Surrogate-model predictions

[ML-r2SCAN+rVV10] film of fcc Ni(110) on tetragonal CdGeAs2(101) (remark: this method failed a lab check: work of separation): work of interfacial separation = 2.7 J m⁻²
[ML-r2SCAN+rVV10] P4/nmm LaCuOSe(100) on Pca21 ZrO2(110): work of interfacial separation = 1.4 J m⁻²
[ML-r2SCAN+rVV10] film of cubic BaZrO3(100) on orthorhombic YF3(010): work of interfacial separation = 0.7 J m⁻²
[ML-r2SCAN+rVV10] Mg(0001) bonded to MnP-type NiSi(011) (remark: this method has passed no lab check, and failed one on pairs that react): work of separation (WoS) = 2.2 J m⁻²
[ML-r2SCAN+rVV10] film of B2 TbMg(110) on cubic LaMg2(110): work of interfacial separation = 1.5 J m⁻²
[ML-r2SCAN+rVV10] Fm-3m Al(110) on P63/mmc MnSb(10-11): work of interfacial separation = 1.9 J m⁻²
[ML-r2SCAN+rVV10] film of monoclinic PbTi3O7(100) on rhombohedral Ba2NF(0001): work of interfacial separation = 0.9 J m⁻²
[ML-r2SCAN+rVV10] film of rhombohedral Bi(0001) on rhombohedral CsICl2(12-32) (remark: this method failed a lab check: work of separation): work of interfacial separation = 0.2 J m⁻²